Task: estimate the ML-r2SCAN result for SrMg5Ge3 [Cmcm].
Answer: Drude plasma frequency 0.74 eV

Q: What does ML-HSE06+SOC give for the junction between InGaAs (56.25% In) and Al₀.₁₂₅Ga₀.₈₇₅As₀.₅₆₂₅Sb₀.₄₃₇₅, pseudomorphic on GaAs(001) (remark: this method failed a lab check)?
A: The conduction band discontinuity ΔE_c (positive if higher in Al₀.₁₂₅Ga₀.₈₇₅As₀.₅₆₂₅Sb₀.₄₃₇₅) is 0.65 eV.

Task: estimate the ML-r2SCAN result for YTaO₄ [I4̄m2, tetragonal].
Answer: static dielectric constant 22.6

Q: What does ML-r2SCAN give for amorphous As45La36Ta19 oxynitride with 22% N (remark: a learned potential made the glass)?
A: The E_form is -2.43 eV atom⁻¹.

Q: What does ML-r2SCAN+rVV10 with HSE06 band edges give for a hexagonal C (0001)/β-K₂SO₄ (001) stack (remark: this method failed a lab check)?
A: The Schottky barrier height for electrons is 5.31 eV.

Task: estimate the ML-r2SCAN+rVV10 with HSE06 band edges result for a cubic Co₂MnSi (110)/chalcopyrite AgInTe₂ (001) stack (remark: this method failed a lab check).
Answer: Schottky barrier height for electrons 0.41 eV

Q: What does ML-r2SCAN+rVV10 give for non-crystalline Te-Sc-Si-Se (31 at.% Sc, 19 at.% Si and 7 at.% Se, balance Te) (remark: a learned potential made the glass)?
A: The material density is 4.39 g/cc.

Task: estimate the ML-r2SCAN result for Zr₈Si₇B₈ [Cm, monoclinic].
Answer: Drude plasma frequency 2.94 eV